Surrogate-model predictions

cubic TbMg (110) on tetragonal Hf2Si (101) was studied in estimated r2SCAN+rVV10, where its interface separation energy equals 2.2 J m-2.
Within estimated r2SCAN+rVV10, orthorhombic NiB (010) on hexagonal Ho (10-10) is found to have an interface separation energy of 3.42 J m-2.
Within estimated r2SCAN+rVV10, cubic Mo (110) on cubic ScPt3 (111) is found to have an interface separation energy of 4.57 J m-2.
Within estimated r2SCAN+rVV10, Fm-3m Co2MnGa(110) on P63/mmc Ru(10-11) is found to have an interface separation energy of 5.03 J m-2.
cubic AlSb (110) on orthorhombic Sr2SnS4 (100) was studied in estimated r2SCAN+rVV10, where its interface separation energy equals 0.56 J m-2.
Within estimated r2SCAN+rVV10, monoclinic Gd3BiO3 (100) on orthorhombic BaZnOS (010) is found to have an interface separation energy of 0.97 J m-2.
cubic MgCu2 (100) on trigonal CdAs2O6 (10-10) was studied in estimated r2SCAN+rVV10 (remark: this method failed a lab check: work of separation), where its interface separation energy equals 3.59 J m-2.
Fm-3m BaS(100) on Fm-3m Xe(110) was studied in estimated r2SCAN+rVV10, where its interface separation energy equals 0.11 J m-2.
Within estimated r2SCAN+rVV10, orthorhombic ZnCl2 (010) on tetragonal CdSnP2 (101) is found to have an interface separation energy of 0.7 J m-2.
Within estimated r2SCAN+rVV10, trigonal TiTe2 (0001) on orthorhombic RbO (011) (remark: this method failed a lab check: work of separation) is found to have an interface separation energy of 0.37 J m-2.
Within estimated r2SCAN+rVV10, cubic YAg (110) on monoclinic NbSe3 (10-1) is found to have an interface separation energy of 2.19 J m-2.
Within estimated r2SCAN+rVV10, tetragonal CoSn2 (100) on cubic DyH2 (111) is found to have an interface separation energy of 1.41 J m-2.
Within estimated r2SCAN+rVV10, tetragonal InGaSb2 (100) [zincblende (110)] on tetragonal CuAlS2 (110) is found to have an interface separation energy of 0.33 J m-2.
Within estimated r2SCAN+rVV10, hexagonal NiSb (0001) on orthorhombic ScAlN2 (010) [wurtzite (10-10)] (remark: this method failed a lab check: work of separation) is found to have an interface separation energy of 2.49 J m-2.
Within estimated r2SCAN+rVV10, tetragonal YSi2 (103) on orthorhombic CuSe2 (001) is found to have an interface separation energy of 1.42 J m-2.
Within estimated r2SCAN+rVV10, orthorhombic YGe (010) on hexagonal MoC (10-10) is found to have an interface separation energy of 2.99 J m-2.
I-42m Cu2ZnGeSe4(001) on Cm InGa3N4(010) [wurtzite (11-20)] was studied in estimated r2SCAN+rVV10, where its interface separation energy equals 1.14 J m-2.
Fm-3m Co(110) on Pm-3m SrHg(100) was studied in estimated r2SCAN+rVV10, where its interface separation energy equals 2.13 J m-2.
Within estimated r2SCAN+rVV10, tetragonal ZnGeAs2 (110) on cubic CdF2 (110) is found to have an interface separation energy of 1.16 J m-2.
Within estimated r2SCAN+rVV10, tetragonal Y2BiO2 (001) on monoclinic HfTe3 (001) is found to have an interface separation energy of 2.16 J m-2.
cubic Ta (111) on orthorhombic Sr2Ge (010) was studied in estimated r2SCAN+rVV10 (remark: this method failed a lab check: work of separation), where its interface separation energy equals 2.41 J m-2.
Within estimated r2SCAN+rVV10, tetragonal Pt2Si (101) on orthorhombic SrH2 (100) (remark: this method failed a lab check: work of separation) is found to have an interface separation energy of 2.13 J m-2.
Within estimated r2SCAN+rVV10, cubic CuI (110) on trigonal Ba3MgNb2O9 (10-12) is found to have an interface separation energy of 0.55 J m-2.
orthorhombic IrSi (010) on cubic V (110) was studied in estimated r2SCAN+rVV10, where its interface separation energy equals 4.99 J m-2.